Machine-learning estimates, not calculations

ML-predicted r2SCAN+rVV10 predicts that Ti3Al (0001) grown on NdGa2 (0001) has an interfacial work of separation of 3.18 J/m².
ML-predicted r2SCAN+rVV10 gives Nb3Au (100) grown on TmAu (110) an interfacial work of separation of 3.16 J/m².
ML-predicted r2SCAN+rVV10 predicts that the MoO3 (100) (molybdite structure)–Ni (111) interface (remark: this method failed a lab check: a work of adhesion's change between two substrates) has an interfacial work of separation of 1.21 J/m².
ML-predicted r2SCAN+rVV10 predicts that Co(0001) on HfSi2(101) (C49 structure) (remark: this method has passed no lab check, and failed one on pairs that react) has an interfacial work of separation of 3.82 J/m².
ML-predicted r2SCAN+rVV10 gives C2/m Ga2O3(100) on P-4m2 AlInP2(100) [zincblende (110)] an interfacial work of separation of 0.81 J/m².
ML-predicted r2SCAN+rVV10 gives Fd-3m C(110) on Fm-3m Ar(111) an interfacial work of separation of 0.22 J/m².
ML-predicted r2SCAN+rVV10 predicts that WSi2 (001) grown on V3S (100) has an interfacial work of separation of 3.92 J/m².
ML-predicted r2SCAN+rVV10 gives ZrRu (100) grown on NbTe4 (110) an interfacial work of separation of 2.91 J/m².